Values estimated by a neural network for real and hypothetical materials (not calculations):

Calculations on C$_{20}$H$_{14}$ClP (space group No. 2) with ML-r2SCAN+rVV10 yield a distance to the next valence band of 0.023 eV. Calculations on P$_6$H$_6$Ru$_2$Rh$_2$O$_3$ (space group No. 9) with ML-r2SCAN+rVV10 yield a distance to the next valence band of 0.003 eV. With ML-r2SCAN+rVV10, we obtain for Mg$_2$Ti(CN$_2$)N$_2$ (space group No. 119) a distance to the next valence band of 0.123 eV. With ML-r2SCAN+rVV10, we obtain for Ca$_3$Te$_2$S (space group No. 164) a distance to the next valence band of 0.002 eV. Calculations on Na$_{10}$DyHo$_8$F$_{37}$ (space group No. 162) with ML-DFT (r2SCAN) yield a distance to the next valence band of 0.000 eV. Calculations on TlSbB$_2$H$_6$ (space group No. 9) with ML-DFT (r2SCAN) yield a distance to the next valence band of 0.286 eV. With ML-r2SCAN+rVV10, we obtain for C$_3$H$_8$ClNO$_2$ (space group No. 14) a distance to the next valence band of 0.000 eV. With ML-r2SCAN+rVV10, we obtain for BaSrSiS$_4$ (space group No. 11) a distance to the next valence band of 0.128 eV. Calculations on C$_6$H$_5$P$_3$OSe (space group No. 4) with ML-r2SCAN+rVV10 yield a distance to the next valence band of 0.003 eV. With ML-r2SCAN+rVV10, we obtain for Ca3AsBr3 (space group C2/m, No. 12) a distance to the next valence band of 0.151 eV. Calculations on Li$_3$GeS$_2$ (space group No. 92) with ML-DFT (r2SCAN) yield a distance to the next valence band of 0.002 eV. With ML-r2SCAN+rVV10, we obtain for Si$_{10}$H$_{10}$Li$_2$O$_8$S$_2$ (space group No. 14) a distance to the next valence band of 0.003 eV. With ML-r2SCAN+rVV10, we obtain for CsZn2F5 (space group I4/mmm) a distance to the next valence band of 0.010 eV. Calculations on BaScZnNbO$_6$ (space group No. 1) with ML-DFT (r2SCAN) yield a distance to the next valence band of 0.036 eV. Calculations on (SH$_4$)$_2$HPO$_4$ (space group No. 14) with ML-r2SCAN+rVV10 yield a distance to the next valence band of 0.000 eV. With ML-r2SCAN+rVV10, we obtain for CrO$_2$Br$_2$ (space group No. 9) a distance to the next valence band of 0.014 eV. Calculations on Na$_2$SrGeS$_4$ (space group No. 121) with ML-r2SCAN+rVV10 yield a distance to the next valence band of 0.238 eV. Calculations on Ag2PbMnF6 (space group R3) with ML-r2SCAN+rVV10 yield a distance to the next valence band of 0.024 eV. Calculations on PbHfBr6 (space group C2/m) with ML-r2SCAN+rVV10 yield a distance to the next valence band of 0.251 eV. Calculations on La$_2$TiAs$_2$N$_6$ (space group No. 143) with ML-DFT (r2SCAN) yield a distance to the next valence band of 0.765 eV. With ML-r2SCAN+rVV10, we obtain for BaLi$_4$Mg$_{28}$Mn$_7$Se$_{38}$ (space group No. 3) a distance to the next valence band of 0.003 eV. Calculations on Sr4BiScTi4O15 (space group No. 65) with ML-DFT (r2SCAN) yield a distance to the next valence band of 0.013 eV. With ML-r2SCAN+rVV10, we obtain for Li3CaCuTe3 (space group P21/m) a distance to the next valence band of 0.049 eV. With ML-r2SCAN+rVV10, we obtain for PbMgS$_2$ (space group No. 166) a distance to the next valence band of 1.329 eV. With ML-DFT (r2SCAN), we obtain for Mg5OS4 (space group I-4m2) a distance to the next valence band of 0.006 eV. With ML-DFT (r2SCAN), we obtain for BaZnTi2N4 (space group P213, No. 198) a distance to the next valence band of 0.000 eV. With ML-DFT (r2SCAN), we obtain for BaPbCdO2Br2 (space group Cm) a distance to the next valence band of 0.385 eV. With ML-r2SCAN+rVV10, we obtain for CH$_4$KO$_7$V$_2$Sm (space group No. 14) a distance to the next valence band of 0.000 eV. With ML-DFT (r2SCAN), we obtain for Ba2MgO3 (space group Fddd) a distance to the next valence band of 0.000 eV. With ML-r2SCAN+rVV10, we obtain for Rb$_2$CsLiSe$_2$ (space group No. 72) a distance to the next valence band of 0.036 eV. With ML-DFT (r2SCAN), we obtain for RbNa$_4$F$_5$ (space group No. 12) a distance to the next valence band of 0.005 eV. With ML-DFT (r2SCAN), we obtain for LuF$_3$ (space group No. 221) a distance to the next valence band of 0.000 eV.